Surrogate-model predictions

P42/mnm TaO2(110) on F-43m CuCl(110) by ML-estimated r2SCAN+rVV10 (remark: this method failed a lab check: work of separation) => work of separation 0.56 J/m²
hexagonal Tm(0001)/c-BN(110) by ML-estimated r2SCAN+rVV10 (remark: this method failed a lab check: work of separation) => work of separation 2.35 J/m²
cubic Sc3InN(100)/PbFCl-type NdOCl(001) by ML-estimated r2SCAN+rVV10 (remark: this method failed a lab check: work of separation) => work of separation 0.65 J/m²
C15 HfMo2(111)/L12 VIr3(110) by ML-estimated r2SCAN+rVV10 => work of separation 5.94 J/m²